crystal  space group  method  result
Li3Fe(O2)3  P6322  ML-r2SCAN+U  valence-band hole effective mass 4.9 m0
C16H14MnN8  P21/c  ML-r2SCAN+rVV10  valence-band hole effective mass 13.8 m0
C12H26N6O8  P-1  ML-r2SCAN+rVV10  valence-band hole effective mass 11.6 m0
CsIn6FeS11  R-3  ML-r2SCAN+rVV10  valence-band hole effective mass 2.52 m0
In3ScCr2O12  C2/c  ML-r2SCAN meta-GGA  valence-band hole effective mass 4.5 m0
Cs4BaH6  Cmcm  ML-r2SCAN meta-GGA  valence-band hole effective mass 1.20 m0
KHg5Br11  C2/m  ML-r2SCAN+rVV10  valence-band hole effective mass 2.76 m0
Mg2PoS  P-4m2  ML-r2SCAN+rVV10, averaged at 300 K  mean hole effective mass m_h* 0.66 m0